# ML estimates

With ML-DFT-HSE06, we obtain for NaAsSe2 (Cc) an estimated band-gap energy of 1.7 eV.
Calculations on monoclinic CeLaLi2Te4 (P2/m) with ML-DFT-HSE06 yield an estimated band-gap energy of 2.0 eV.
With ML-DFT-HSE06, we obtain for monoclinic F3N2O15PS3 (P2) an estimated band-gap energy of 3.9 eV.
Calculations on Sr2NiF8 (C2/m) with ML-DFT-HSE06 yield an estimated band-gap energy of 3.4 eV.
With ML-GW (G0W0 from r2SCAN), we obtain for rhombohedral H14C36N2OF18 (R3) an estimated band-gap energy of 5.3 eV.
With ML-GW (G0W0 from r2SCAN), we obtain for tetragonal Bi4Ge2O11Zn (P-4m2) an estimated band-gap energy of 4.2 eV.
Calculations on monoclinic HoO6Sr2Ta (P21/c) with ML-DFT-HSE06 (remark: 4f levels left out) yield an estimated band-gap energy of 5.5 eV.
With ML-DFT-HSE06, we obtain for trigonal Ce4Cl24KLi4Rb3 (P-31c) an estimated band-gap energy of 3.1 eV.
With ML-DFT-HSE06, we obtain for monoclinic PdSb2Se4 (P21/c) an estimated band-gap energy of 0.9 eV.
Calculations on cubic Br8K6Ra (Fm-3m) with ML-DFT-HSE06 yield an estimated band-gap energy of 5.6 eV.
Calculations on monoclinic AcAs2CsO7 (Cc) with ML-DD-r2SCANH with spin-orbit coupling yield an estimated band-gap energy of 7.7 eV.
Calculations on orthorhombic B12C3Nb7Sb2Sc6 (Imm2) with ML-DFT-HSE06 yield an estimated band-gap energy of 0.0 eV.
Calculations on rhombohedral K7NO10Si2 (R3) with ML-GW (G0W0 from HSE06) yield an estimated band-gap energy of 5.2 eV.
Calculations on monoclinic FeMoO8RbS (Pm) with ML-DFT-HSE06 yield an estimated band-gap energy of 3.7 eV.
Calculations on trigonal AgInP2Se6 (P-31c) with ML-DFT-HSE06 yield an estimated band-gap energy of 1.5 eV.
With ML-DFT-HSE06, we obtain for orthorhombic Lu8O22Zr5 (Amm2) an estimated band-gap energy of 5.3 eV.
With ML-DFT-HSE06, we obtain for monoclinic Bi3O12ScSe3 (Pc) an estimated band-gap energy of 4.4 eV.
Calculations on orthorhombic Al3Au2S6Se3Sr2Ti (Cmc21) with ML-DFT-HSE06 yield an estimated band-gap energy of 1.8 eV.
Calculations on Na2Al2Te3S (C2) with ML-DFT-HSE06 yield an estimated band-gap energy of 3.3 eV.
With ML-DFT-HSE06, we obtain for tetragonal AgAsCr (P4/nmm) an estimated band-gap energy of 0.0 eV.
Calculations on BaGaSbF (P6/mmm) with ML-DFT-HSE06 yield an estimated band-gap energy of 0.0 eV.
Calculations on monoclinic Mg2NbPt3Sb3 (Cc) with ML-DD-r2SCANH with spin-orbit coupling yield an estimated band-gap energy of 0.7 eV.
Calculations on monoclinic NiO4V2 (P21/c) with ML-DFT-HSE06 yield an estimated band-gap energy of 2.5 eV.
With ML-DFT-HSE06, we obtain for monoclinic Ba8BiIrO7Pd2 (C2/m) an estimated band-gap energy of 0.5 eV.
With ML-G0W0 with spin-orbit coupling, we obtain for tetragonal Al3N4Ti (P4/n) an estimated band-gap energy of 1.5 eV.
With ML-HSE06+D3, we obtain for orthorhombic CdKS3Y (Cmcm) an estimated band-gap energy of 3.6 eV.
Calculations on triclinic Ca16O48SiSn15 (P-1) with ML-DD-r2SCANH with spin-orbit coupling yield an estimated band-gap energy of 5.4 eV.
With ML-DFT-HSE06, we obtain for triclinic C16H22Fe3N2O20Mo4 (P-1) an estimated band-gap energy of 1.9 eV.
Calculations on trigonal InPbSe (P-3m1) with ML-DFT-HSE06 yield an estimated band-gap energy of 0.0 eV.
Calculations on Na2CdBr4 (P6322) with ML-DFT-HSE06 yield an estimated band-gap energy of 4.1 eV.
With ML-DFT-HSE06, we obtain for monoclinic Mn2O7PTa (Cm) an estimated band-gap energy of 4.4 eV.
With ML-DFT-HSE06, we obtain for CdZnIn4Sn2As8 (P-4) an estimated band-gap energy of 0.4 eV.